Machine-learning estimates, not calculations

Crystal & Theory & Remark & Result \\
\hline
TiSi2 (010) (Cmcm)/NaCl-type PaAs (100) & ML-r2SCAN+rVV10 & - & work per unit area to separate the interface into two free surfaces 2.34 J/m² \\
hexagonal Zr5Ge3 (10-10)/cubic YNiBi (110) & ML-r2SCAN+rVV10 & this method failed a lab check: work of separation & work per unit area to separate the interface into two free surfaces 2.59 J/m² \\
tetragonal YSi2 (001)/trigonal IrGe4 (10-10) & ML-r2SCAN+rVV10 & - & work per unit area to separate the interface into two free surfaces 1.95 J/m² \\
cubic ZrIr3 (100)/cubic HoTe (100) & ML-r2SCAN+rVV10 & - & work per unit area to separate the interface into two free surfaces 2.99 J/m² \\
cubic AgBr (100)/cubic ZnGa2O4 (100) & ML-r2SCAN+rVV10 & - & work per unit area to separate the interface into two free surfaces 0.87 J/m² \\
cubic CdSe (100)/hexagonal SrAgP (10-10) & ML-r2SCAN+rVV10 & - & work per unit area to separate the interface into two free surfaces 1.38 J/m² \\
Fm-3m Cu(111) on P42/mnm FeGa3(101) & ML-r2SCAN+rVV10 & this method failed a lab check: work of separation & work per unit area to separate the interface into two free surfaces 2.75 J/m² \\
cubic Cs2TeCl6 (110)/rhombohedral RbErO2 (10-14) & ML-r2SCAN+rVV10 & - & work per unit area to separate the interface into two free surfaces 0.41 J/m² \\
FeB-type TiSi (001) covered by Sr (001) & ML-r2SCAN+rVV10 & this method has passed no lab check, and failed one on pairs that react & reversible work per unit area to separate the interface into two free surfaces 1.38 J/m² \\
I4/mcm SrS2(112) on I-42m Cu2CdSnTe4(001) & ML-r2SCAN+rVV10 & - & work per unit area to separate the interface into two free surfaces 0.57 J/m² \\
Fm-3m AgBr(110) on F-43m HfPdSn(110) & ML-r2SCAN+rVV10 & - & work per unit area to separate the interface into two free surfaces 1.57 J/m² \\
CsCl-type VTc (100)/cubic GaSb (110) & ML-r2SCAN+rVV10 & this method failed a lab check: work of separation & work per unit area to separate the interface into two free surfaces 3.01 J/m² \\
tetragonal TaO2 (110)/face-centered cubic Pd (111) & ML-r2SCAN+rVV10 & - & work per unit area to separate the interface into two free surfaces 2.09 J/m² \\
face-centered cubic Au (111)/chalcopyrite AgInTe2 (110) & ML-r2SCAN+rVV10 & this method failed a lab check: work of separation & work per unit area to separate the interface into two free surfaces 1.01 J/m² \\
cubic BAs (110)/monoclinic ScNbO4 (010) & ML-r2SCAN+rVV10 & - & work per unit area to separate the interface into two free surfaces 0.46 J/m² \\
Pm-3m TmIn3(110) on Fm-3m Ag(111) & ML-r2SCAN+rVV10 & - & work per unit area to separate the interface into two free surfaces 1.77 J/m² \\
tetragonal Co2B (110)/B2 HoHg (110) & ML-r2SCAN+rVV10 & - & work per unit area to separate the interface into two free surfaces 3.38 J/m² \\
hexagonal Cd (0001)/tetragonal NbAs (001) & ML-r2SCAN+rVV10 & - & work per unit area to separate the interface into two free surfaces 2.58 J/m² \\
orthorhombic Au2O3 (010)/orthorhombic K2SO4 (001) & ML-r2SCAN+rVV10 & - & work per unit area to separate the interface into two free surfaces 0.65 J/m² \\
tetragonal Bi2O2Se (103)/cubic Si (110) & ML-r2SCAN+rVV10 & - & work per unit area to separate the interface into two free surfaces 1.72 J/m² \\
cubic SrCl2 (111)/rhombohedral Th3N4 (0001) & ML-r2SCAN+rVV10 & - & work per unit area to separate the interface into two free surfaces 0.45 J/m² \\
face-centered cubic Al (100)/tetragonal SnO2 (101) & ML-r2SCAN+rVV10 & this method failed a lab check: work of separation & work per unit area to separate the interface into two free surfaces 2.69 J/m² \\
rhombohedral MoB2 (10-11)/tetragonal FeNi (001) & ML-r2SCAN+rVV10 & - & work per unit area to separate the interface into two free surfaces 5.49 J/m² \\
In(101) on HfGeO4(001) (scheelite structure) & ML-r2SCAN+rVV10 & this method failed a lab check: a work of adhesion's change between two substrates & reversible work per unit area to separate the interface into two free surfaces 0.46 J/m² \\
hexagonal YCu5 (0001)/cubic MgPd (110) & ML-r2SCAN+rVV10 & - & work per unit area to separate the interface into two free surfaces 2.76 J/m² \\
P63/mmc RhTe(10-10) on R-3m Bi(0001) & ML-r2SCAN+rVV10 & - & work per unit area to separate the interface into two free surfaces 0.45 J/m² \\
I4/mmm Ba2ZnN2(001) on I-4 ZnGa2Te4(100) & ML-r2SCAN+rVV10 & - & work per unit area to separate the interface into two free surfaces 0.61 J/m² \\
L12-ordered CuAu3 (100)/NaCl-type GdSb (100) & ML-r2SCAN+rVV10 & - & work per unit area to separate the interface into two free surfaces 1.94 J/m² \\
cubic LaRu2 (111)/orthorhombic PbO (100) & ML-r2SCAN+rVV10 & this method failed a lab check: work of separation & work per unit area to separate the interface into two free surfaces 0.95 J/m² \\
trigonal SnSe2 (0001)/orthorhombic TlF3 (101) & ML-r2SCAN+rVV10 & - & work per unit area to separate the interface into two free surfaces 0.39 J/m² \\
MgCu2-type HfMo2 (111)/cubic SiC2N4 (111) & ML-r2SCAN+rVV10 & this method failed a lab check: work of separation & work per unit area to separate the interface into two free surfaces 2.29 J/m² \\
face-centered cubic Au (111)/hexagonal PtSn (10-11) & ML-r2SCAN+rVV10 & - & work per unit area to separate the interface into two free surfaces 2.19 J/m² \\